# Machine-learning estimates for materials that may not exist (not calculations)

Calculations on non-crystalline Al₃₃.₅Ca₅.₂Y₄.₃O₄₇.₃N₉.₇ with ML-r2SCAN+rVV10 (remark: a learned potential made the glass) yield an energy of formation of -2.95 eV atom⁻¹.
Calculations on amorphous Al59Ge25Na10Ti6 oxide with ML-r2SCAN+rVV10 (remark: a learned potential made the glass) yield an energy of formation of -2.73 eV atom⁻¹.